Surrogate-model predictions

cubic CdSe (100) grown on Rh₂S₃ (100) was studied in surrogate r2SCAN+rVV10, where its W_sep equals 1.01 J m-2.
Within surrogate r2SCAN+rVV10, CuAu (110) grown on SrF₂ (111) (remark: this method failed a lab check: work of separation) is found to have a W_sep of 0.53 J m-2.
MgGeAs₂ (110) grown on AlO₂H (100) was studied in surrogate r2SCAN+rVV10, where its W_sep equals 0.54 J m-2.
TiIr₃ (110) grown on Au (100) was studied in surrogate r2SCAN+rVV10, where its W_sep equals 3.6 J m-2.